Surrogate-model predictions (not simulated directly):

Calculations on YAlB3 in Cmcm with ML-r²SCAN, quasi-harmonic to first order yield a mean linear thermal expansion at 300 K by r2SCAN of 7 10⁻⁶/K. Calculations on C17H15N3O4S in P-1 with ML-r²SCAN+rVV10 yield an electron effective mass of 9 m_e. Calculations on Sc3FeC4 in contact with AlSb(110) with ML-r²SCAN yield an interface energy of 0.3 J/m². With ML-r²SCAN+U, we obtain for a trigonal strontium metaantimonate(10-11) slab in P-31m (from the bulk band edges) an ionization potential of 8.0 eV. Calculations on cubic SrBaAs2O7 in P-43m with ML-r²SCAN+U (remark: without LO-TO splitting) yield a highest zone-center phonon of 898 cm-1. Calculations on ML MoSSe (Se side down) in contact with IrO2(110) with ML-r²SCAN+rVV10 with HSE06 band edges (remark: this method failed a lab check) yield an electron barrier of 1.7 eV. Calculations on the point defect F_Se in monoclinic ordered CuAlSe1.5S0.5 in C2 (in the growth limit that most favours this defect) with ML-r²SCAN with HSE06 band edges (remark: further charges may be stable) yield a formation energy with Fermi level in mid gap of 2.2 eV. With ML-r²SCAN, we obtain for the a-SiO2/a-HfO2 interface with Mo–Pa oxide interlayer (cation ratio 75:25) (remark: a learned potential made the glass; this method failed a lab check; the HfO2 is largely crystalline) a threshold shift of -0.26 V. With ML-r²SCAN, we obtain for cubic Mn3Pd20B6 (manganese palladium boride) in Fm-3m a bulk modulus of 183 GPa. With ML-r²SCAN, we obtain for a crystalline NbTaC2 gate electrode on HfSiO4 (remark: a learned potential made the glass) a unrelaxed work of separation of 1.2 J/m². Calculations on the point defect P_S in monoclinic ordered AgTe0.5S1.5 in Cc with ML-HSE (remark: further charges may be stable) yield a transition level above valence band (+1/0) of 0.4 eV. With ML-r²SCAN+U, we obtain for RbZnUBr6 in P321 an electron effective mass of 2.3 m_e.